Machine-learning estimates, not calculations

P41212 Ti5Si4(001) on Pm-3m Ni3Si(100) by ML-r2SCAN+rVV10 -> interface separation energy 4.76 J/m²
Cu(100) [Fm3̄m] on a MoB₂(101̄1) [R3̄m] substrate by ML-r2SCAN+rVV10 -> interface separation energy 4.01 J/m²
WC(101̄0) [P6̄m2] on a Zr₃Al₃C₅(0001) [P6₃/mmc] substrate by ML-r2SCAN+rVV10 -> interface separation energy 3.9 J/m²
Pm-3n V3Sb(100) on Pm-3n W(100) by ML-r2SCAN+rVV10 -> interface separation energy 5.83 J/m²
Ti₃SiC₂(0001) [P6₃/mmc] on a Pt₃Ge(211) [I4/mcm] substrate by ML-r2SCAN+rVV10 -> interface separation energy 5.18 J/m²
P-62m SrAs(10-10) on F-43m TiPtGe(110) by ML-r2SCAN+rVV10 -> interface separation energy 2.11 J/m²
Nb(110) [Im3̄m] on a Zr₃Te(110) [I4̄] substrate by ML-r2SCAN+rVV10 -> interface separation energy 3.79 J/m²
Cs(100) [Im3̄m] on a ZrO₂(111) [Fm3̄m] substrate by ML-r2SCAN+rVV10 (remark: this method failed a lab check: work of separation) -> interface separation energy 0.58 J/m²